ML-DFT (r2SCAN) predicts that Pt6Zn2Pd in Immm, no. 71 has an imaginary part of the dielectric constant due to interband transitions at 1 eV of 56.0.
ML-DFT (r2SCAN) predicts that Au3BaSb4 in P4/mmm, no. 123 has an imaginary part of the dielectric constant due to interband transitions at 1 eV of 28.0.
ML-DFT (r2SCAN) predicts that Cu4Nb5Zr3 in P4/mmm, no. 123 has an imaginary part of the dielectric constant due to interband transitions at 1 eV of 46.5.
ML-DFT (r2SCAN) predicts that PtRhY2C in P-3, no. 147 has an imaginary part of the dielectric constant due to interband transitions at 1 eV of 26.2.
ML-DFT (r2SCAN) predicts that Sn2AlLa5 in I4/mcm, no. 140 has an imaginary part of the dielectric constant due to interband transitions at 1 eV of 34.0.
ML-DFT (r2SCAN) gives Ga3Zn9Al2Hf10 in P4/mmm, no. 123 an imaginary part of the dielectric constant due to interband transitions at 1 eV of 37.6.
ML-DFT (r2SCAN) predicts that Ag2PtLa8 in C2/m, no. 12 has an imaginary part of the dielectric constant due to interband transitions at 1 eV of 47.6.
ML-DFT (r2SCAN) gives Ru2Fe4Al3Gd6 in P4/mbm, no. 127 an imaginary part of the dielectric constant due to interband transitions at 1 eV of 34.0.
ML-DFT (r2SCAN) predicts that Rh5Y3B2 in P4/mbm, no. 127 has an imaginary part of the dielectric constant due to interband transitions at 1 eV of 31.6.
ML-DFT (r2SCAN) gives AlZnCr in I4mm, no. 107 an imaginary part of the dielectric constant due to interband transitions at 1 eV of 26.0.
ML-DFT (r2SCAN) predicts that Cu2Pd2Sr in P21/m, no. 11 has an imaginary part of the dielectric constant due to interband transitions at 1 eV of 25.3.
ML-DFT (r2SCAN) gives Ru5Si4 in Pnma, no. 62 an imaginary part of the dielectric constant due to interband transitions at 1 eV of 30.0.
ML-DFT (r2SCAN) gives AlMn in Pm-3m, no. 221 an imaginary part of the dielectric constant due to interband transitions at 1 eV of 27.3.
ML-DFT (r2SCAN) predicts that Cr4Nb2C3 in C2/m, no. 12 has an imaginary part of the dielectric constant due to interband transitions at 1 eV of 39.2.
ML-DFT (r2SCAN) gives SnAl3Ca4 in Pmm2, no. 25 an imaginary part of the dielectric constant due to interband transitions at 1 eV of 16.8.
ML-DFT (r2SCAN) predicts that HgDy in Pm-3m, no. 221 has an imaginary part of the dielectric constant due to interband transitions at 1 eV of 16.1.
ML-DFT (r2SCAN) gives Y2Pd2Sr in P21/m, no. 11 an imaginary part of the dielectric constant due to interband transitions at 1 eV of 30.1.
ML-DFT (r2SCAN) gives PtMg3Y in P21/m, no. 11 an imaginary part of the dielectric constant due to interband transitions at 1 eV of 43.7.
ML-DFT (r2SCAN) gives RhFe2C in R-3m, no. 166 an imaginary part of the dielectric constant due to interband transitions at 1 eV of 48.3.
ML-DFT (r2SCAN) gives Ru3Ir21Ti32La8 in P4/mmm, no. 123 an imaginary part of the dielectric constant due to interband transitions at 1 eV of 36.0.
ML-DFT (r2SCAN) predicts that LaFe6Sn10Pd3 in Pnnm has an imaginary part of the dielectric constant due to interband transitions at 1 eV of 39.8.
ML-DFT (r2SCAN) gives ZnRh2La in Pmmn, no. 59 an imaginary part of the dielectric constant due to interband transitions at 1 eV of 32.3.
ML-DFT (r2SCAN) predicts that Sr2PtAu3Al4 in Cmmm has an imaginary part of the dielectric constant due to interband transitions at 1 eV of 39.4.
ML-DFT (r2SCAN) predicts that AgCr3Y3P2Se3 in Pmmn, no. 59 has an imaginary part of the dielectric constant due to interband transitions at 1 eV of 11.9.
ML-r2SCAN+rVV10 gives CuBa2AsSb in Pmmn, no. 59 an imaginary part of the dielectric constant due to interband transitions at 1 eV of 3.54.
ML-DFT (r2SCAN) predicts that RuMn3Ti2Hf2 in P21/m, no. 11 has an imaginary part of the dielectric constant due to interband transitions at 1 eV of 40.2.
ML-DFT (r2SCAN) predicts that Mo4Ta3Ti2 in P-3m1, no. 164 has an imaginary part of the dielectric constant due to interband transitions at 1 eV of 38.6.
ML-DFT (r2SCAN) gives Mg9In2Ir4O in F-43m an imaginary part of the dielectric constant due to interband transitions at 1 eV of 31.0.
ML-DFT (r2SCAN) predicts that La2MnPd3In4 in P-4m2 has an imaginary part of the dielectric constant due to interband transitions at 1 eV of 32.2.
ML-DFT (r2SCAN) gives MgGe5P2 in Immm, no. 71 an imaginary part of the dielectric constant due to interband transitions at 1 eV of 4.75.
ML-DFT (r2SCAN) predicts that Pt2Pd3Mn10Hf5 in F-43m, no. 216 has an imaginary part of the dielectric constant due to interband transitions at 1 eV of 39.8.
ML-DFT (r2SCAN) gives Zn2Ag9Sr3 in Immm, no. 71 an imaginary part of the dielectric constant due to interband transitions at 1 eV of 36.9.